Hf1 O2 (111) in Pm-3m was studied in ML-DFT-r2SCAN, where its surface energy equals 0.73 J/m2.
Within ML-DFT-r2SCAN, Ca1 O4 Sm2 (310) in Fd-3m is found to have a surface energy of 1.19 J/m2.